Approximate values from a learned model for known or invented materials.

crystal & space group & theory & remark & result \\
\hline
Th3MgZr3Ga3Cu2 & P3m1 & ML-r²SCAN & - & incompressibility 89 GPa \\
glassy Si0.38Te0.15Se0.47 & - & ML-r2SCAN+rVV10 & a learned potential made the glass & ρ 3.46 g/cm^3 \\
largely disordered HfW/a-HfO2 gate stack & - & ML-r²SCAN & a learned potential made the glass & W_sep (unrelaxed) 4.09 J m-2 \\
ZrPa & P63/mmc & ML-r²SCAN & - & average linear thermal expansion coefficient at 300 K 7.6 ppm/K \\